Cu2MgSnSe4 (I-4), Ga on Sn's site by ML-HSE06 (remark: further charges may be stable) -> trap level Et − Ev (+/0) 0.05 eV
In₃GaSb₄ (P4̄3m), interstitial Sb (Sbᵢ) by ML-r2SCAN+rVV10 with HSE06 band edges (remark: further charges may be stable) -> trap level Et − Ev (+/0) 0.34 eV
M-type holmium orthotantalate, W dopant on a Ta site (W_Ta) by ML-HSE06 (remark: further charges may be stable; 4f levels left out) -> trap level Et − Ev (+/0) 3.79 eV
AgCuZnSiTe₄ (I4̄), Al dopant on a Zn site (Al_Zn) by ML-r2SCAN+rVV10 with HSE06 band edges (remark: further charges may be stable) -> trap level Et − Ev (+/0) 0.95 eV
Cd5OS4 (I-4m2), Mg on Cd's site by ML-r2SCAN with HSE06 band edges (remark: further charges may be stable) -> trap level Et − Ev (+/0) 0.25 eV
AgZnInS₃ (Cm), Co dopant on an In site (Co_In) by ML-HSE06 (remark: further charges may be stable) -> trap level Et − Ev (+/0) 0.01 eV
InVO₄ (indium orthovanadate) (Cmcm), Mg dopant on an O site (Mg_O) by ML-r2SCAN with HSE06 band edges (remark: further charges may be stable) -> trap level Et − Ev (+/0) 3.61 eV
Sr4As2O (I4/mmm), La on Sr's site by ML-r2SCAN+rVV10 with HSE06 band edges (remark: further charges may be stable) -> trap level Et − Ev (+/0) 1.85 eV